Surrogate-model predictions

According to ML-HSE06, a single P atom replacing Mg and substitutional Lu on the Mg site on neighbouring sites in MgO (Fm-3m) (remark: shallow levels aren't counted) has a -1/-2 level, VBM-referenced of 6.06 eV.

According to ML-r2SCAN, diffusing Sr interstitials carrying total charge +2 in WSe2 (P63/mmc) (bulk 2H) has a migration barrier of 1.65 eV.